Machine-learning estimates, not calculations

surrogate HSE predicts that the W–Br complex (W_{Ga}–Br_{O}) in β-Ga2O3 has a binding energy (positive if they attract) (Fermi level at the host's own trapped hole's level) of -1.33 eV. ML-predicted HSE gives the Cu–As complex (Cu_{i}–As_{Si}) in low quartz (O2Si) a binding energy (positive if they attract) (between neutral defects) of 4.34 eV. ML-predicted r²SCAN predicts that Cu_{i} diffusion in HfO2 (Pca21, No. 29) (polar orthorhombic, neutral) has a migration barrier of 1.24 eV. ML-HSE predicts that Fe on La's site next to interstitial H in hexagonal La2O3 (P-3m1) has a binding energy (positive if they attract) (Fe_La(-3) + H_i(-1) → Fe_La–H_i(-4)) of 0.01 eV. surrogate HSE predicts that interstitial Cl next to interstitial Ni in bixbyite In2O3 (Ia-3) has a binding energy (positive if they attract) (Cl_i(+1) + Ni_i(0) → Cl_i–Ni_i(+1)) of 0.27 eV. ML-predicted HSE gives the Zr–Ga complex (Zr_{O}–Ga_{Zr}) in monoclinic O2Zr (P21/c, No. 14) (remark: shallow levels aren't counted) a transition level above valence band (+3/+1) of 3.26 eV. surrogate HSE predicts that the Cl–vacancy complex (Cl_{i}–Vac_{O}) in argutite (GeO2) has a binding energy (positive if they attract) (v_O(0) + Cl_i(+1) → v_O–Cl_i(+1)) of 2.1 eV. ML-HSE gives the Zr–Sn complex (Zr_{In}–Sn_{Ga}) in CuAu-I ordered As2GaIn (an ordered alloy) a binding energy (positive if they attract) (Sn_Ga(+1) + Zr_In(+1) → Sn_Ga–Zr_In(+2)) of -0.24 eV.